{"compound": "CaBiO₂I", "space_group": "Cmcm", "method": "ML-HSE06", "clamped-ion dielectric permittivity ε(∞)": 4.56}